Neural-network predictions for materials that may not exist

At the ML-r²SCAN level, NaHfTa2Si4N8 (R3) shows an αV/3 at room temperature of 6.1 ppm/°C.
At the ML-r²SCAN level, Rh3Ni6In2Mg8La18 (P21/c) shows an αV/3 at room temperature of 12.1 ppm/°C.
At the ML-r²SCAN level, ScTe2 (P212121) shows an αV/3 at room temperature of 14.8 ppm/°C.
At the ML-r²SCAN level, AuTa (I41md) shows an αV/3 at room temperature of 8.8 ppm/°C.
According to ML-r2SCAN, quasi-harmonic to first order, Fe18O21As4 (R32) has a mean linear thermal expansion coefficient at room temperature from r2SCAN of 7.0 ppm/°C.
At the ML-r2SCAN, quasi-harmonic to first order level, SnSc2Ge3 (Fmmm) shows a mean linear thermal expansion coefficient at room temperature from r2SCAN of 16.3 ppm/°C.
At the ML-r2SCAN+rVV10, quasi-harmonic to first order level, C18H15Cl3O2 (P-1) shows a mean linear thermal expansion coefficient at room temperature from r2SCAN of 22.5 ppm/°C.
According to ML-r2SCAN, quasi-harmonic to first order, Cu3H (P63/mmc) has a mean linear thermal expansion coefficient at room temperature from r2SCAN of 16.9 ppm/°C.
According to ML-r2SCAN, quasi-harmonic to first order, HfZr2O3 (I4/mmm) has a mean linear thermal expansion coefficient at room temperature from r2SCAN of 6.7 ppm/°C.
At the ML-r2SCAN, quasi-harmonic to first order level, Mn4V3Rh2W21 (P4/mmm) shows a mean linear thermal expansion coefficient at room temperature from r2SCAN of 5.7 ppm/°C.
At the ML-r²SCAN level, YMg2Ag2 (P-62m) shows an αV/3 at room temperature of 16.4 ppm/°C.
According to ML-r2SCAN, quasi-harmonic to first order, ZrHf4C5 (R-3m) has a mean linear thermal expansion coefficient at room temperature from r2SCAN of 5.6 ppm/°C.
According to ML-r2SCAN, quasi-harmonic to first order, Co2ScB2 (I4/mmm) has a mean linear thermal expansion coefficient at room temperature from r2SCAN of 7.6 ppm/°C.
At the ML-r2SCAN, quasi-harmonic to first order level, Pd16Co13 (I-43m) shows a mean linear thermal expansion coefficient at room temperature from r2SCAN of 13.3 ppm/°C.
At the ML-r2SCAN, quasi-harmonic to first order level, GeC (P21/m) shows a mean linear thermal expansion coefficient at room temperature from r2SCAN of 4.0 ppm/°C.
According to ML-r2SCAN, quasi-harmonic to first order, Al3Ge (I4/mmm) has a mean linear thermal expansion coefficient at room temperature from r2SCAN of 22.1 ppm/°C.